Estimates for ideal, clean interfaces

{"compound": "Na(110) [Im-3m]/HfO2(100) [P42/nmc]", "method": "ML-estimated r²SCAN+rVV10", "remark": "this method failed a lab check: work of separation", "work of separation [J/m²]": 0.72}